Surrogate-model predictions

crystal	space group	case	theory	remark	result
diamond cubic silicon	-	iron–sodium complex (Feᵢ–Naᵢ)	ML-HSE06	shallow levels aren't counted	(2+/1+) CTL above the VBM 0.33 eV
4H-silicon carbide	-	phosphorus–selenium complex (PSi–SeC)	ML-HSE06	shallow levels aren't counted	(1+/0) CTL above the VBM 3.11 eV
monoclinic hafnium oxide	-	aluminum–silicon complex (AlHf–SiO)	ML-estimated HSE06	shallow levels aren't counted	(2-/3-) CTL above the VBM 3.92 eV
theta-alumina	-	lithium–silicon complex (LiAl–SiAl)	estimated HSE06	shallow levels aren't counted	(2+/1+) CTL above the VBM 0.08 eV
wurtzite AlN	P63mc	Y on Al's site next to interstitial Li	surrogate HSE06	shallow levels aren't counted	(1+/1-) CTL above the VBM 5.24 eV
quartz (silica)	P3₂21, No. 154	phosphorus–copper complex (P(Si)–Cuᵢ)	ML-predicted HSE06	shallow levels aren't counted	(2+/0) CTL above the VBM 3.85 eV
cubic yttrium oxide	Ia3̄, No. 206	sulfur–manganese complex (S(O)–Mnᵢ)	ML-HSE06	shallow levels aren't counted	acceptor ionization energy (0/1-) 5.04 eV
h-boron nitride	-	chlorine–vacancy complex (ClN–VN)	surrogate HSE06	shallow levels aren't counted	acceptor ionization energy (0/1-) 4.79 eV